Surrogate-model predictions for known or invented materials.

With ML-r2SCAN, we obtain for LiSbSe2 (Fd-3m) an elastic modulus c44 of 28.2 GPa.
Calculations on Sr3Te2MoO9 (P-3m1) with ML-r2SCAN+U yield an elastic modulus c44 of 36.7 GPa.
With ML-r2SCAN with HSE06 band edges, we obtain for PdH on ZnO(000-1) (remark: this method failed a lab check) a hole barrier height of 2.19 eV.
Calculations on RaIn2O4 (Cmcm) (300 K) with ML-r2SCAN yield a cutoff frequency for 50% of the phonon heat transport of 53.3 cm^-1.
Calculations on ScNiCuV (Pmmm) with ML-r2SCAN yield a mean atomic volume of 14.3 Å³ per atom.
Calculations on La8Ge5Sb (F4132) with ML-r2SCAN yield an E_coh (SOC) of 4.75 eV per atom.
Calculations on BaGa2Se2S2 (Cccm) (300 K) with ML-r2SCAN yield a phonon thermal diffusivity of 2.04 mm²/s.
Calculations on Y3ZnGaNi (Cmce) with ML-r2SCAN yield a N(E_F) including spin-orbit coupling of 0.65 per eV per atom.
With ML-r2SCAN+rVV10, we obtain for Ga8Se3 (R-3m) (remark: probably metallic, and in good metals electrons carry most of the heat) a minimal lattice thermal conductivity (k_min) of 0.601 W m-1 K-1.
Calculations on stillwellite-type lead borophosphate with ML-r2SCAN yield a hole effective mass in the ab plane of 5.6 m₀.
Calculations on Sb3In (Pmn21) with ML-r2SCAN yield an optical reflectivity R at 550 nm of 61.0 %.
With ML-r2SCAN, we obtain for Co6Ni5Rh5 (Amm2) a spin polarization ratio at the Fermi level of -61 %.